According to ML-PBEsol, ZrTi2Sb3 (Pmc21) has a shear modulus of 58 GPa.
At the ML-r²SCAN level, TaNbW6 (P4/mmm) shows a shear modulus of 128 GPa.